Compound, Space group, Case, Functional, Result
Si0.7Sr0.22Ta0.08O1.05N0.52 glass, -, -, an ML model of a learned potential, specific mass 3.58 g/cm3
Rb2Sr2Ca5, Cmcm, "neutral missing calcium atom, Ca-rich", ML-r2SCAN meta-GGA, defect formation enthalpy ΔH_f 0.56 eV